Machine-learning estimates, not calculations

Within surrogate r²SCAN+rVV10, the interface between Ag(111) and cubic perovskite-structured KMgF3(110) (remark: this method failed a lab check: a work of adhesion's change between two substrates) is found to have a W_sep of 0.4 J/m². a BAs(111)A/Ac2O3(0001) stack was studied in surrogate r²SCAN+rVV10, where its W_sep equals 1.6 J/m².